A fitted model's guesses (not calculations).

| Formula | Symmetry | Case | Functional | Remark | Result |
|---|---|---|---|---|---|
| monoclinic Ca5Zr3Ti2Si4Rh6 | Pc | - | ML-DFT (r2SCAN) | - | plasma frequency 1.99 eV |
| AlCd3GaS6 | Cc | temperature: 300 | ML-DFT (r2SCAN) | - | isotopically pure average lattice thermal conductivity at 300 K (r2SCAN, BTE) 2.97 W/mK |
| orthorhombic Sr2PdO4 | Cmmm | - | ML-hybrid DFT (HSE06) | - | estimated VBM–CBM gap 2.46 eV |
| tetragonal CrNiAl6 | P4/mmm | - | ML-DFT (r2SCAN) | - | plasma frequency 4.00 eV |
| amorphous Al65Y27Ta8 oxide | - | - | ML-DFT (r2SCAN) | a learned potential made the glass | estimated energy gap including band tails 4.18 eV |
| orthorhombic K2Ca5PuUTe7(130) surface | Pbcm | - | ML-r²SCAN+rVV10 | - | electron work function 2.86 eV |
| Ga3Y–a-HfO2 interface | - | - | ML-DFT (r2SCAN) | a learned potential made the glass; this method failed a lab check | EWF 3.47 eV |
| trigonal K6La8Tl4O21 | P-31m | - | ML-DFT (r2SCAN) | - | hole effective mass m_p* 3.8 m_0 |
| 1L-WSi2N4 supported on RuAl(110) | - | - | ML-r²SCAN+rVV10 with HSE06 band edges | this method failed a lab check | electron barrier height 1.25 eV |
| InAs/Si on In0.25Ga0.75As(110) | - | - | ML-HSE06 + SOC | this method failed a lab check | valence band offset (InAs relative to Si) 0.36 eV |
| orthorhombic KAuO2(011)/rhombohedral NaInS2(10-14) junction, coincidence cell 2 | - | - | ML-r²SCAN+rVV10 with HSE06 band edges | - | valence band offset (KAuO2 relative to NaInS2) -0.57 eV |
| amorphous Ge14Si22S64 (at.%) | - | - | ML-hybrid DFT (HSE06) | a learned potential made the glass | estimated E_gap (excl. tail states) 3.26 eV |
| cubic Pd(111)/cubic BP(110) | - | - | ML-r²SCAN+rVV10 with HSE06 band edges | this method failed a lab check | electron barrier height 1.30 eV |
| trigonal SnSe2(0001)/trigonal AgScSe2(10-10) interface | - | - | ML-r²SCAN+rVV10 | this method failed a lab check | work of separation 0.25 J/m^2 |
| amorphous Si64H22C5O9 at 2.115 g/cm³ | - | - | ML-r²SCAN+rVV10 | a learned potential made the glass | formation energy -0.19 eV atom⁻¹ |
| tetragonal YCu2Ga2 | I4/mmm | pair of Cu_Ga and Ga_Cu antisite defects, charge: 0 | ML-DFT (r2SCAN) | - | site-exchange energy for two neighboring atoms 0.41 eV |